Surrogate-model predictions

A nearest-neighbor Lu(Hf)–V(Hf) pair in monoclinic hafnium oxide was studied in ML-estimated HSE (remark: shallow levels aren't counted), where its transition level (−3/−5) above Ev equals 2.39 eV.